| formula | space group | method | remark | result |
|---|---|---|---|---|
| orthorhombic Fe4Pd3Mg | Pmmm, No. 47 | ML-r2SCAN | - | incompressibility 151 GPa |
| rhombohedral ErGeSe3 | R-3, No. 148 | ML-HSE06+D3 | 4f levels left out | predicted band gap 1.97 eV |
| monoclinic C6H4I2 | P21/c, No. 14 | ML-r2SCAN+rVV10 | without LO-TO splitting | maximum zone-center phonon frequency (no LO-TO splitting) 3133 cm⁻¹ |
| amorphous As18Se68Te12S2 | - | ML-r2SCAN with HSE06's shift | a learned potential made the glass; this method failed a lab check | predicted optical band gap Eg from the Tauc plot 1.23 eV |